Within ML-r2SCAN with hybrid band edges, amorphous Si0.8Mg0.2O1.8 on InGaP2 (remark: a learned potential made the glass; this method failed a lab check) is found to have an electron barrier of 3.50 eV.
Within ML-r2SCAN meta-GGA, trigonal ScHf3Se4(0001) (space group P-3m1) is found to have a surface energy of 0.76 J/m2.
monoclinic Cd6Sn3Te9O31 (space group Cc) was studied in ML-r2SCAN+rVV10, where its mean electron effective mass equals 1.73 m_e.
monoclinic Mg2MoTi2O8 (space group C2/c) was studied in ML-r2SCAN meta-GGA, where its hole mass equals 8.8 m_e.
triclinic Eu8VAs7Pd8O48 (space group P-1) was studied in ML-r2SCAN meta-GGA, where its mean electron effective mass equals 30 m_e.
S replacing O in rhombohedral InGaO3 (space group R-3) (in the growth that favours it most) was studied in ML-r2SCAN with HSE06 band edges (remark: further charges may be stable), where its formation energy with Fermi level in mid gap equals 1.85 eV.
Within ML-r2SCAN meta-GGA, the (010) surface of Y5Cu6Au9 (space group Pmc21) is found to have a work function of 4.14 eV.
an InN0.5Sb0.5/InP heterostructure on InP(001) was studied in ML-HSE06 + SOC (remark: this method failed a lab check), where its hole barrier from the first layer into the second equals 1.12 eV.
A dilute Se impurity in cubic Pt (space group Fm-3m) was studied in ML-r2SCAN meta-GGA, where its heat of solution from its element equals 1.38 eV.
Within ML-HSE06 + SOC, InAs/Hg0.25Zn0.25Cd0.0625Mg0.4375Se on InP(001) (remark: this method failed a lab check) is found to have a hole barrier from the first layer into the second of 1.07 eV.
Within ML-r2SCAN+rVV10 with HSE06 band edges, rhombohedral Ba2NF(0001) grown on zinc-blende BeTe(110) is found to have a valence offset (film less substrate) of 0.98 eV.
Within ML-r2SCAN and HSE06, orthorhombic NiSc2S4 (space group Imma) is found to have an electronic permittivity of 7.20.
amorphous Al66Sc22Ag12 oxide was studied in ML-HSE06 hybrid DFT (remark: a learned potential made the glass), where its estimated gap with tail states equals 4.73 eV.
Within ML-r2SCAN+rVV10, rhombohedral Cd4TeSe3(11-20) (space group R3m) is found to have an ionization energy of 5.67 eV.
Within ML-r2SCAN meta-GGA, a Ti3Ru/a-HfSiO4 stack (remark: a learned potential made the glass) is found to have a unrelaxed work of separation of 2.87 J/m².
Within ML-r2SCAN meta-GGA, the Bi–Ni antisite pair in hexagonal NiBi (space group P6_3/mmc) (charge: 0) is found to have an energy to exchange two nearby atoms of 3.58 eV.
An interstitial Cu atom in monoclinic PdSeO3 (space group C2/m) was studied in ML-HSE06 hybrid DFT (remark: further charges may be stable), where its transition level above valence band (+1/0) equals 1.72 eV.
amorphous calcium-nitrogen-hydrogen (69 at.% Ca, 28 at.% N and 3 at.% H, ρ = 2.383 g/cm³) was studied in ML-r2SCAN meta-GGA (remark: a learned potential made the glass), where its static dielectric constant equals 14.3.
N replacing O in monoclinic Ba2Ti4O9F2 (space group C2/m) was studied in ML-HSE06 hybrid DFT (remark: further charges may be stable), where its transition level above valence band (+1/0) equals 0.66 eV.
Within ML-r2SCAN meta-GGA, cubic ScMgAu2 (space group Fm-3m) is found to have a plasma frequency of 6.70 eV.
trigonal SrMnCoP2 (space group P3m1) was studied in ML-r2SCAN meta-GGA, where its formation energy equals -0.83 eV/atom.
amorphous Sb33S67 was studied in an ML model of a learned potential, where its density equals 3.81 g/cm³.
Within ML-r2SCAN+U, NiSb2Te2O10 (space group P-1) is found to have a shear modulus of 58 GPa.
Within ML-r2SCAN+rVV10 with HSE06 band edges, a missing In atom in tetragonal LiInS2 (space group I4_1/amd) (in the growth that favours it most) (remark: further charges may be stable) is found to have a formation energy with Fermi level in mid gap of 1.75 eV.